| Formula | Symmetry | System | Method | Remark | Result |
|---|---|---|---|---|---|
| SnNI | P4/nmm | Nb on Sn's site | ML-r2SCAN+rVV10 with HSE06 band edges | further charges may be stable | transition level above valence band (0/-1) 1.43 eV |
| Li2ZnSiS4 | Pc | neutral S vacancy, S-rich | ML-r2SCAN | - | defect formation energy 3.33 eV |
| C9H11ClO4W | P21 | - | ML-r2SCAN+rVV10 | - | hole mass 12.8 m_e |
| NaMgSb | #129 | S replacing Sb (SSb) | ML-DD-RSH-CAM | further charges may be stable | transition level above valence band (+1/0) 1.58 eV |
| Au3Ni on amorphous ZrO2 | - | - | ML-r2SCAN | a learned potential made the glass | unrelaxed work of separation 0.84 J/m² |
| LaNiGe<sub>2</sub> | #40 | - | ML-r2SCAN | - | energy of formation -0.78 eV/atom |
| interface between MoIr and SiGe(110) | - | - | ML-r2SCAN with HSE06 band edges | this method failed a lab check | electron barrier 0.72 eV |
| TmTi2Pd9 | P4/mmm | (101) surface | ML-r2SCAN | - | work function 4.36 eV |
| Tl<sub>3</sub>CdNp<sub>2</sub>O<sub>9</sub> (01-12) surface | #164 | - | ML-r2SCAN | - | surface energy 0.49 J/m2 |
| (HfO<sub>2</sub>)<sub>0.516</sub>(TiO<sub>2</sub>)<sub>0.379</sub>(Al<sub>2</sub>O<sub>3</sub>)<sub>0.053</sub>(SiO<sub>2</sub>)<sub>0.053</sub> glass | - | - | ML-r2SCAN+rVV10 | a learned potential made the glass | density 6.68 g/cm³ |
| amorphous Mg71Sr29 oxide | - | - | ML-r2SCAN | a learned potential made the glass | static dielectric constant 11.4 |
| Ti<sub>8</sub>In<sub>4</sub>BSc<sub>3</sub> | #164 | - | ML-HSE06 | - | predicted band gap 0.00 eV |
| PbSi<sub>3</sub> electrode on a-Al<sub>2</sub>O<sub>3</sub> | - | - | ML-r2SCAN | a learned potential made the glass; this method failed a lab check | effective work function 4.26 eV |
| Ti<sub>5</sub>Ni<sub>4</sub>P<sub>4</sub> | #87 | - | ML-r2SCAN | - | predicted band gap 0.00 eV |
| In<sub>3</sub>As<sub>9</sub>IrO<sub>20</sub> | #64 | - | ML-rev-vdW-DF2 | - | predicted band gap 0.08 eV |
| MnZr<sub>3</sub>S<sub>8</sub> (10-14) surface | #166 | from the bulk band edges | ML-r2SCAN | - | ionization energy 6.22 eV |